formula	space group	method	estimated E$_g$ [eV]
Hf6MnAs2	P-62m	ML-DFT (r2SCAN)	0.0